Y4Mg2Sc3Ag9 (Pmmm); ML-r2SCAN; shear modulus G: 27.0 GPa
Cs2PbAs4 (C2/m, no. 12); ML-r2SCAN+rVV10; m_e*: 0.51 m_0
CuAlO2 (copper aluminum dioxide) (P63/mmc, no. 194), (10-10) face; ML-r2SCAN+U; ionization potential (IP): 5.07 eV
Zn6P3S (P21/c, no. 14); ML-r2SCAN+rVV10; heat of formation: -0.31 eV atom⁻¹
V (110)/sinoite-type Si2N2O (010); ML-r2SCAN+rVV10 with HSE06 band edges; φ_Bn: 3.57 eV
Zr4Ga9Si2Ni2 (C2/c, no. 15); ML-r2SCAN; heat of formation: -0.55 eV atom⁻¹
Bi2(SO4)(AsO3)2 (C2/c, no. 15), missing As atom, in the growth limit that most favours this defect; ML-r2SCAN with HSE06 band edges (remark: further charges may be stable); defect formation energy with E_F halfway between the VBM and CBM: 4.26 eV
(111)-oriented Te2Mn3Br surface (P-1, no. 2); ML-r2SCAN+rVV10; E_surf: 0.36 J m⁻²
KTl2YI4 (P2/m, no. 10); ML-r2SCAN+rVV10; m_e*: 0.62 m_0
glassy SiO2-P2O5-Al2O3 (molar ratio 81.7:16.6:1.8); ML-r2SCAN (remark: a learned potential made the glass); dielectric constant κ (static): 4.10
(10-14)-oriented AgTbSe2 surface (R-3m, no. 166), from the bulk band edges; ML-HSE06 (remark: 4f levels left out); ionization potential (IP): 5.33 eV
β-AlGa0.75In0.25O3–β-AlGaO3 heterointerface, pseudomorphic on β-Al1.25In0.5Ga0.25O3(−201); an ML model of a dielectric-dependent hybrid with spin–orbit coupling (remark: this method failed a lab check); E_c(β-AlGaO3) - E_c(β-AlIn0.25Ga0.75O3): 0.15 eV
Rb2U2O7 (rubidium diuranate) (P21/c, no. 14); ML-r2SCAN; m_e*: 8.6 m_0
CsRbCdBr4 (P21/m); ML-r2SCAN+rVV10; bulk modulus B: 13.5 GPa
Fr2YAgCl6 (Fm-3m, no. 225); ML-r2SCAN+rVV10; valence-band hole effective mass: 1.21 m_0
Al(111) on IrO2(101) (rutile structure); ML-r2SCAN+rVV10 (remark: this method failed a lab check); ideal work of separation (W_sep): 3.87 J m⁻²